Approximate values from a learned model for real and hypothetical materials (not first-principles results):

Within ML-HSE06+SOC, In0.125Al0.875As0.5Sb0.5/ZnTe on InP(110) is found to have a predicted second layer's gap of 1.8 eV.

Within ML-HSE06+SOC, the Cd$_{0.25}$Mg$_{0.75}$S$_{0.9375}$Se$_{0.0625}$–CdS heterointerface (substrate: GaAs(001)) is found to have a predicted second layer's gap of 2.0 eV.